Formula, Space group, Theory, Result
FeNiO6Ra2, "Fm-3m, cubic", ML-r²SCAN+U, spin polarization at the Fermi level -11 %
Cr11Si24Ta, "F222, orthorhombic", ML-r2SCAN meta-GGA, imaginary part of the interband dielectric function at 1.5 eV 13
ordered Mg0.8Cd0.2Se, "Cmc2_1, orthorhombic", ML-r²SCAN+rVV10, modulus of elasticity 44 GPa
NiO6Sr2Te, "P2_1/c, monoclinic", ML-r2SCAN meta-GGA, specific heat at constant volume at 298 K 0.43 J/g·K